{"compound": "amorphous Sc90Te10 oxide", "method": "ML-r²SCAN+rVV10", "remark": "a learned potential made the glass", "volumetric mass density [g/cc]": 4.16}
{"compound": "non-crystalline In2O3–SiO2–ZnO (52.7 mol% In2O3, 35.1 mol% SiO2, 12.2 mol% ZnO)", "method": "ML-r²SCAN+rVV10", "remark": "a learned potential made the glass", "volumetric mass density [g/cc]": 5.79}
{"compound": "amorphous Ta97Y3 oxide", "method": "ML-r²SCAN+rVV10", "remark": "a learned potential made the glass", "volumetric mass density [g/cc]": 7.45}
{"compound": "amorphous Zr66Si21B13 oxide", "method": "ML-r²SCAN+rVV10", "remark": "a learned potential made the glass", "volumetric mass density [g/cc]": 4.45}
{"compound": "non-crystalline HfO2–BaO–Ta2O5 (53.1 mol% HfO2, 33.9 mol% BaO, 13 mol% Ta2O5)", "method": "ML-r²SCAN+rVV10", "remark": "a learned potential made the glass", "volumetric mass density [g/cc]": 7.59}
{"compound": "non-crystalline Se61Ge34P5", "method": "ML-r²SCAN+rVV10", "remark": "a learned potential made the glass", "volumetric mass density [g/cc]": 4.22}
{"compound": "non-crystalline Al2O3-B2O3-CaO (molar ratio 77.6:9.3:13.1)", "method": "ML-r²SCAN+rVV10", "remark": "a learned potential made the glass", "volumetric mass density [g/cc]": 3.02}
{"compound": "non-crystalline La2O3–Ta2O5–PbO (43.9 mol% La2O3, 31.6 mol% Ta2O5, 24.6 mol% PbO)", "method": "ML-r²SCAN+rVV10", "remark": "a learned potential made the glass", "volumetric mass density [g/cc]": 7.31}